Estimates from a network trained on simulations for known or invented materials (not calculations)

ML-DFT-r2SCAN run on molybdenum in aluminum at 650 K finished: Gibbs free energy of grain boundary segregation = -0.34 eV